These calculated values have been blurred a little, so none is exact

approximate HSE run on monoclinic HfO2 (P21/c), vacancy of Hf next to a vacancy of O (remark: the host may rearrange around v_Hf–v_O(0); the host may rearrange around v_Hf(0)) finished: binding energy for neutral pair from neutral constituents (positive if bound) = 6.24 eV